Estimated by a model fitted to DFT

crystal  method  remark  work of interfacial separation [J m⁻²]
cubic GaAs(110)/rock-salt SrPo(100)  ML-estimated r2SCAN+rVV10  -  0.34
TiSi2(010) (Fddd)/triclinic Fe3Al2Si3(001)  ML-estimated r2SCAN+rVV10  this method failed a lab check: work of separation  3.28
InSe(0001) (P6_3/mmc)/tetragonal CdSnP2(110)  ML-estimated r2SCAN+rVV10  -  0.21
β-Ta2N(10-10)/hexagonal Na3Sb(10-10)  ML-estimated r2SCAN+rVV10  this method failed a lab check: work of separation  1.24